Estimated by a model fitted to DFT

According to ML-estimated r2SCAN+rVV10, hexagonal Nb5N6 (10-10) on top of MAX-phase V2GaC (0001) has a work of separation of 4.22 J/m².